| formula | symmetry | functional | electrical resistivity times electron mean free path (ρ·λ) for transport along the best axis [×10⁻¹⁶ Ω m²] |
|---|---|---|---|
| CaMgGa3Si3Pt6 | R-3 | ML-r²SCAN | 19 |
| RhPd2Ag | No. 123 | ML-r²SCAN | 8 |
| Ti6Nb3Ir6Ru2 | No. 71 | ML-r²SCAN | 11 |
| Ba3Se2F | No. 12 | ML-r²SCAN+rVV10 | 31 |
| ZrMoNiGa5 | No. 107 | ML-r²SCAN | 18 |
| Ca3CuAl3Ge2 | No. 189 | ML-r²SCAN | 34 |
| Ba2Pd4MgSn3 | No. 115 | ML-r²SCAN | 14 |
| Ca3LaIr2 | No. 12 | ML-r²SCAN | 27 |
| GdAgSnTe | No. 189 | ML-r²SCAN | 46 |
| Y8Sn3GeS4 | R-3m | ML-r²SCAN+rVV10 | 38 |
| LaNi2Al | No. 166 | ML-r²SCAN | 10 |
| Ag3TeSe2 | No. 44 | ML-r²SCAN | 14 |
| CrPt5Bi | No. 123 | ML-r²SCAN | 12 |
| Y4Ti2O | No. 74 | ML-r²SCAN | 37 |
| Sr2CaGe6Mo6Au3 | No. 160 | ML-r²SCAN | 28 |
| Y2CoMg3 | No. 8 | ML-r²SCAN | 22 |
| Ac3GaCd2O9 | No. 164 | ML-r²SCAN+U | 41 |
| V5Na8 | No. 194 | ML-r²SCAN | 29 |
| LaZr2O4Te | No. 123 | ML-r²SCAN | 25 |
| Ta8PtTe3 | No. 123 | ML-r²SCAN | 16 |
| ordered UTe0.5S0.5C | No. 163 | ML-r²SCAN | 46 |
| CaYGaCu2 | No. 148 | ML-r²SCAN | 16 |
| Ni2B3Mo3Rh4 | No. 166 | ML-r²SCAN | 12 |
| La5OH4 | No. 71 | ML-r²SCAN | 15 |
| Sr3Pd7Sn2 | No. 166 | ML-r²SCAN | 15 |
| YPdGaSi2 | No. 107 | ML-r²SCAN | 16 |
| Zr2Se2S | No. 71 | ML-r²SCAN | 11 |
| LiMo6Se8 | R-3 | ML-r²SCAN | 37 |
| DyMn4Ga8 | I4/mmm | ML-r²SCAN | 19 |
| Ca2ZnGaAg5Rh2 | P-62m | ML-r²SCAN | 14 |
| C14 TbMg2 | - | ML-r²SCAN | 16 |
| La2IrRhN | No. 123 | ML-r²SCAN | 10 |